Machine-learning estimates, not calculations

{"compound": "monoclinic HfO2", "system": "substitutional Cd on the Hf sublattice next to interstitial Li", "method": "ML-HSE06", "remark": "shallow levels aren't counted", "thermodynamic +1/0 level above the valence band [eV]": 0.83}